Crystal; Functional; Unrelaxed separation energy per unit area [J/m^2]
single-layer SnSe2/Ru(0001); ML-r²SCAN+rVV10; 5.22
single-layer SnS/ZrSiS; ML-r²SCAN+rVV10; 0.35
single-layer WSSe (S side down)/Al(110); ML-r²SCAN+rVV10; 0.59
monolayer BiOBr on Cd(10-10); ML-r²SCAN+rVV10; 0.28